Estimates, from a fitted model

Gd0.6Y0.4YbO3 [Pnma] / ML-estimated static relative permittivity / 14
Sc0.6Lu0.4F3 (Pm-3m) / ML-estimated energy gap / 9.79 eV
GdCoO3 / ML-estimated energy gap / 1.23 eV
Cs2MnO3 / ML-estimated static relative permittivity / 10
Rb0.6H0.4 / ML-estimated characteristic Debye temperature / 136 K
AuHg3 / ML-estimated enthalpy of formation / -0.11 eV/atom
Rb6BaSiS6 / ML-estimated total thermal conductivity / 0.0074 W/(cm K)
Tm6FeTe2 (P-62m) / ML-estimated lattice constant c / 4.56 angstroms
Dy2ScTaO7 / ML-estimated total thermal conductivity / 0.0124 W/(cm K)
KCoBr3 / ML-estimated temperature of fusion / 705 kelvin
MoBTa / ML-estimated C44 / 192 gigapascals
Ga1.91Pb0.09O3 / ML-estimated energy gap / 6.00 eV